Q: What does ML-DFT (r2SCAN) give for La4N3 (Pm-3m, cubic)?
A: The bare conduction-electron plasma energy E_p is 4.18 eV.

Task: estimate the ML-DFT (r2SCAN) result for Ni2CoS3 (P3m1, trigonal).
Answer: D(E_F) 0.506 per eV per atom